Estimates for ideal, clean interfaces

ScAs (100)/Cs (100) junction | estimated r²SCAN+rVV10 | separation work 0.64 J/m^2